Machine-learning estimates, not calculations

Crystal  Method  Remark  Work of separation [J/m²]
L21 Co₂FeAl (110)/rock-salt sodium iodide (110) stack  surrogate r2SCAN+rVV10  this method failed a lab check: work of separation  0.6
monoclinic Ni₅Ge₃ (100)/C15 YPt₂ (111) stack  surrogate r2SCAN+rVV10  -  3.4
trigonal IrGe₄ (0001)/cubic HoTl (111) stack  surrogate r2SCAN+rVV10  -  2.6
cubic YPt₃ (100)/tetragonal molybdenum disilicide (001) stack  surrogate r2SCAN+rVV10  -  4.7
tetragonal titanium aluminide (101)/tetragonal pentamolybdenum trisilicide (110) stack  surrogate r2SCAN+rVV10  -  3.9
cubic Sc₃InN (100)/hexagonal lanthanum (0001) stack  surrogate r2SCAN+rVV10  -  2
P63/mmc Mg(0001) on Fm-3m VH2(111)  surrogate r2SCAN+rVV10  -  1.6
fcc copper (100)/tetragonal Ta₂Ni (110) stack  surrogate r2SCAN+rVV10  -  4.3
orthorhombic molybdenum trioxide (100)/hexagonal SrCuAs (101̄0) stack  surrogate r2SCAN+rVV10  -  0.8
orthorhombic titanium monosilicide (001)/rhombohedral NaScO₂ (0001) stack  surrogate r2SCAN+rVV10  this method failed a lab check: work of separation  0.5
Cmcm Pd3S(001) on Pm-3m Na3OCl(100)  surrogate r2SCAN+rVV10  this method failed a lab check: work of separation  1.5
MoSi2-type TaNi₂ (001)/rhombohedral trinickel diselenide (101̄1) stack  surrogate r2SCAN+rVV10  -  2.6
Pm-3m ScPt3(100) on Cmc21 BaMgF4(010)  surrogate r2SCAN+rVV10  this method failed a lab check: work of separation  1
MoSi2-type OsAl₂ (001)/monoclinic magnesium metavanadate (001) stack  surrogate r2SCAN+rVV10  -  2.2
trigonal BaMg₂As₂ (0001)/cubic beryllium sulfide (111)B stack  surrogate r2SCAN+rVV10  -  0.9
cubic potassium oxide (111)/tetragonal Th₂N₂Te (101) stack  surrogate r2SCAN+rVV10  -  1.3
tetragonal hafnium oxide (001)/rhombohedral RbHoO₂ (101̄4) stack  surrogate r2SCAN+rVV10  -  1
calcium (001)/vanadium disilicide (0001) interface  surrogate r2SCAN+rVV10  this method has passed no lab check, and failed one on pairs that react  1.9
orthorhombic Sr₂In₂O₅ (100)/cubic chromium nitride (100) stack  surrogate r2SCAN+rVV10  -  2
rhombohedral Ti₅Al₂C₃ (0001)/rhombohedral molybdenum diboride (101̄4) stack  surrogate r2SCAN+rVV10  -  4.8
hexagonal magnesium (101̄1)/tetragonal silver aluminum selenide (101) stack  surrogate r2SCAN+rVV10  this method failed a lab check: work of separation  1.2
Cmcm ScSi(010) on P4/nmm SnO(001)  surrogate r2SCAN+rVV10  this method failed a lab check: work of separation  1
cubic BaMoO₃ (100)/orthorhombic ZrPtGe (001) stack  surrogate r2SCAN+rVV10  -  2
cubic LaRh₂ (100)/fcc nickel (100) stack  surrogate r2SCAN+rVV10  -  3.5
cubic rhodium silicide (111)/hexagonal BaAg₅ (0001) stack  surrogate r2SCAN+rVV10  -  2.4
cubic dititanium carbide (111)/hexagonal magnesium diboride (0001) stack  surrogate r2SCAN+rVV10  -  8.5
fcc platinum (100)/C15 ZrW₂ (100) stack  surrogate r2SCAN+rVV10  -  6.3
fcc gold (111)/rhombohedral bismuth triiodide (0001) stack  surrogate r2SCAN+rVV10  this method failed a lab check: work of separation  0.4
cubic YPt₃ (100)/bcc vanadium (100) stack  surrogate r2SCAN+rVV10  -  6.5
α-ThSiO₄ (110)/orthorhombic AlGaN₂ (110) [wurtzite (10-10)] stack  surrogate r2SCAN+rVV10  -  1.3
P4/mmm CoPt(101) on P42/mnm MgTa2O6(100)  surrogate r2SCAN+rVV10  this method failed a lab check: work of separation  1.2
C15 MgCu₂ (110)/wurtzite copper(I) iodide (112̄0) stack  surrogate r2SCAN+rVV10  this method failed a lab check: work of separation  1.2